Task: estimate the ML-r2SCAN+U result for FeMn₃TiO₈ [P1].
Answer: effective hole mass 2.59 m_0

Q: What does ML-r2SCAN give for AcTh₂GeN₅ [I4/mcm]?
A: The effective hole mass is 0.85 m_0.

Q: What does ML-r2SCAN+U give for V6B14O25NI [R3]?
A: The effective hole mass is 27.7 m_0.

Task: estimate the ML-r2SCAN+U result for Mn2In4CoSnO12 [R3].
Answer: effective hole mass 3.6 m_0

Task: estimate the ML-r2SCAN result for Li2Ca2HfTe2S3 [P63/mmc].
Answer: effective hole mass 0.55 m_0

Task: estimate the ML-r2SCAN result for SrTaH₇ [P2₁].
Answer: effective hole mass 0.96 m_0

Q: What does ML-r2SCAN+rVV10 give for Na₃Al₃In₂Ge₄Se₁₇ [I4̄]?
A: The effective hole mass is 2.75 m_0.

Q: What does ML-r2SCAN+U+rVV10 give for Ni(CO3)(O2) [P1]?
A: The effective hole mass is 14.6 m_0.

Q: What does ML-r2SCAN+U give for Mg₂Mn₂NbPO₁₀ [Cc]?
A: The effective hole mass is 6.1 m_0.

Task: estimate the ML-r2SCAN+rVV10 result for K₆MgCl₈ [Fm3̄m].
Answer: effective hole mass 9.7 m_0

Task: estimate the ML-r2SCAN+U result for Cu4NiAg2Au4O11 [Pmc21].
Answer: effective hole mass 2.48 m_0

Task: estimate the ML-r2SCAN+U result for K₄InRu₃O₈ [C2/m].
Answer: effective hole mass 5.6 m_0

Task: estimate the ML-r2SCAN result for NaGdP₂O₇·2H₂O [P2₁/c].
Answer: effective hole mass 14.9 m_0

Q: What does ML-HSE06 with spin-orbit coupling where it matters, averaged at 300 K, over all directions give for Ga3S4 [Cmcm] (carriers: holes)?
A: The ⟨m_h*⟩ (HSE06) is 1.21 m_0.

Q: What does ML-r2SCAN+rVV10 give for Mn(SO₄)₂·2H₂O [P2₁/c]?
A: The effective hole mass is 8.9 m_0.

Q: What does ML-r2SCAN+rVV10 give for ordered Sn₀.₈Ge₀.₂Te [I4]?
A: The effective hole mass is 0.120 m_0.

Q: What does ML-r2SCAN give for Zr12Sn2TcSiO32 [Fmm2]?
A: The effective hole mass is 17.9 m_0.

Q: What does ML-r2SCAN give for InNbF₆ [R3̄]?
A: The effective hole mass is 1.75 m_0.

Q: What does ML-r2SCAN give for C15H13ClN2O2 [P-1]?
A: The effective hole mass is 9.7 m_0.

Q: What does ML-r2SCAN give for Sr₃BiO₅ [Pm]?
A: The effective hole mass is 2.32 m_0.

Q: What does ML-r2SCAN give for SrLa₂PtO₅ [Pm]?
A: The effective hole mass is 2.82 m_0.

Task: estimate the ML-r2SCAN+rVV10 result for InNaCu2I4 [I222].
Answer: effective hole mass 1.19 m_0

Q: What does ML-r2SCAN give for Na₃TlRh₂O₆ [C2/m]?
A: The effective hole mass is 5.1 m_0.

Task: estimate the ML-r2SCAN result for Sc₂PH₂Cl [P2₁/m].
Answer: effective hole mass 0.40 m_0